{"formula": "Ta2Ir2SnSi", "sg": "P-1", "xc": "ML-r²SCAN", "remark": "without LO-TO splitting", "highest zone-center phonon [cm⁻¹]": 364}
{"formula": "Ca4NiGa3", "sg": "Pmm2", "case": "(132) surface", "xc": "ML-RPBE", "adsorption energy of C by RPBE [eV]": 2.45}
{"formula": "amorphous Cu₀.₅₈N₀.₄₂", "xc": "ML-r²SCAN", "remark": "a learned potential made the glass; the modulus is about 15% above a fully relaxed glass's", "Young's modulus [GPa]": 60}
{"formula": "AsF₄Na", "sg": "P2₁/c, monoclinic", "xc": "ML-r2SCAN+rVV10", "hole mass [m_e]": 5.6}
{"formula": "amorphous Mg₀.₂₈Bi₀.₂₅Se₀.₃₁S₀.₁₆", "xc": "ML-r2SCAN+rVV10", "remark": "a learned potential made the glass", "formation energy [eV/atom]": -0.77}
{"formula": "Br₃NiTl", "sg": "Fddd, orthorhombic", "xc": "ML-r2SCAN+U+rVV10", "electron effective mass [electron masses]": 3.5}
{"formula": "tetragonal BaMoO₄(101)/tetragonal NbP(101) interface", "xc": "ML-r2SCAN+rVV10", "remark": "this method failed a lab check", "work of separation [J/m²]": 0.99}
{"formula": "Ge", "sg": "I41/amd", "case": "dilute Zr solute", "xc": "ML-r²SCAN", "heat of solution from its element [eV]": -0.02}
{"formula": "HgₓMg₁₋ₓS (x = 0.4375)–HgₓMg₁₋ₓS (x = 0.5625) heterointerface, strained to GaAs (110)", "xc": "ML-HSE06 with spin–orbit coupling", "remark": "this method failed a lab check", "electron barrier from the first layer into the second [eV]": -0.25}
{"formula": "KMn₂NZr₂", "sg": "R3̄, rhombohedral", "case": "(101̄1) surface plane", "xc": "ML-r²SCAN", "work function [eV]": 2.55}
{"formula": "Al₃Hf₂N₃Zr₄", "sg": "C2/c, monoclinic", "xc": "ML-r²SCAN", "estimated band gap [eV]": 0.00}
{"formula": "RbS₂Tb", "sg": "R3̄m, rhombohedral", "case": "V_S⁰, under sulfur-rich conditions", "xc": "ML-r2SCAN+rVV10", "formation energy [eV]": 5.24}
{"formula": "Ba2C3", "sg": "Pa-3", "xc": "ML-r²SCAN", "shear modulus [GPa]": 15.2}
{"formula": "O₁₅Sr₄Tc₅", "sg": "P4/m, tetragonal", "xc": "ML-HSE", "estimated band gap [eV]": 0.14}
{"formula": "amorphous Zr₀.₄₈Al₀.₄₇Ta₀.₀₅O₁.₇₉", "xc": "ML-r2SCAN with HSE06's shift", "remark": "a learned potential made the glass; this method failed a lab check", "estimated Tauc gap [eV]": 5.23}
{"formula": "Sr2Zn3O5", "sg": "Immm", "case": "(112) surface", "xc": "ML-r²SCAN", "surface energy [J/m²]": 0.98}